Machine-learning estimates, not calculations

zinc-blende Si0.5Ge0.5, Sb–F defect pair (Sb_{Si}–F_{i}), alloy in an ordered configuration by surrogate HSE06 -> pairing energy for p-type limit, E_F = E_v (positive means attraction) -0.32 eV
beta-Si3N4 (space group P63/m), Al on Si's site next to Al on Si's site by ML-estimated HSE06 -> pairing energy for p-type limit, E_F = E_v (positive means attraction) 0.33 eV
zircon (ZrSiO4), Ni–Sb defect pair (Ni_{Zr}–Sb_{Zr}) by ML-predicted HSE06 -> pairing energy for Ni_{Zr}× + Sb_{Zr}• → (Ni_{Zr}–Sb_{Zr})• (positive means attraction) 0.05 eV
cuprite dicopper oxide, Ge–Na defect pair (Ge_{Cu}–Na_{i}) by ML-predicted HSE06 -> pairing energy for Ge_{Cu}• + Na_{i}• → (Ge_{Cu}–Na_{i})•• (positive means attraction) -0.55 eV
wurtzite ZnO (space group P63mc), interstitial H next to interstitial Ni by ML-estimated HSE06 -> pairing energy for E_F = E_v + E_g/2 (positive means attraction) -0.42 eV
molybdenite (molybdenum(IV) sulfide) (space group P63/mmc, no. 194), Ga–vacancy defect pair (Ga_{Mo}–V_{Mo}) by ML-predicted HSE06 -> pairing energy for n-type limit, E_F = E_c (positive means attraction) -0.56 eV
monoclinic gallia, Mo–S defect pair (Mo_{Ga}–S_{O}) by ML-estimated HSE06 -> pairing energy for Mo_{Ga}••• + S_{O}•• → (Mo_{Ga}–S_{O})••••• (positive means attraction) -1.44 eV
HfO2 (space group Pca21), vacancy of O next to interstitial Na by surrogate HSE06 -> pairing energy for neutral pair from neutral constituents (positive means attraction) 1.31 eV
bixbyite indium sesquioxide, B–F defect pair (B_{In}–F_{O}) by estimated HSE06 -> pairing energy for B_{In}× + F_{O}• → (B_{In}–F_{O})• (positive means attraction) 0.62 eV
quartz (silicon dioxide) (space group P3221, no. 154), Br–vacancy defect pair (Br_{O}–V_{Si}) by ML-predicted HSE06 -> pairing energy for neutral pair from neutral constituents (positive means attraction) 8.62 eV
cadmium(II) telluride, Br–O defect pair (Br_{Te}–O_{Te}) by estimated HSE06 -> pairing energy for Br_{Te}• + O_{Te}× → (Br_{Te}–O_{Te})• (positive means attraction) 0.16 eV
4H-carborundum, Li–Ni defect pair (Li_{Si}–Ni_{i}) by ML-estimated HSE06 -> pairing energy for Li_{Si}′′′ + Ni_{i}× → (Li_{Si}–Ni_{i})′′′ (positive means attraction) 1.04 eV